These calculated values have been blurred a little, so none is exact

We ran approximate DFT-HSE06 on the Al–S complex (Al_Ga–S_N) in α-gallium nitride and found that its pairing energy (energy released on pairing) for EF = Ev + Eg/2 is 0.1 eV.

When Pd interstitial migration in boron nitride (BN) in F4̄3m (zinc-blende, q=0) is calculated with approximate DFT-HSE06, the three-dimensional migration energy is 2.59 eV.

When As migration by the vacancy mechanism in SiC in F-43m (3C, on Si's site, paired with a vacancy of Si, charge 0, unpaired electrons: 1) is calculated with approximate DFT-HSE06, the three-dimensional migration energy is 5.03 eV.

We ran approximate DFT-r2SCAN on Be-vacancy-assisted migration of Be-site Zn in beryllium oxide (BeO) in P6₃mc (wurtzite, q=-2) and found that its migration barrier in the (0 0 1) plane is 1.77 eV.

We ran approximate DFT-HSE06 on Be on Ga's site in β-Ga2O3 in C2/m and found that its E(0/1-) - E_VBM is 1.64 eV.

When Ge on Al's site next to Mg on Al's site in wurtzite AlN in P63mc is calculated with approximate DFT-HSE06, the pairing energy (energy released on pairing) for (Ge_Al-Mg_Al)¹⁺ formed from Ge_Al¹⁺ + Mg_Al⁰ is 0.09 eV.

When the Hf–Sn complex (Hf_In–Sn_In) in bixbyite indium oxide in Ia3̄ is calculated with approximate DFT-HSE06, the pairing energy (energy released on pairing) for (Hf_In-Sn_In)²⁺ formed from Hf_In¹⁺ + Sn_In¹⁺ is -0.3 eV.

We ran approximate DFT-HSE06 on F on O's site next to N on O's site in alpha-Al2O3 in R-3c and found that its pairing energy (energy released on pairing) for (F_O-N_O)²⁺ formed from F_O¹⁺ + N_O¹⁺ is 0.05 eV.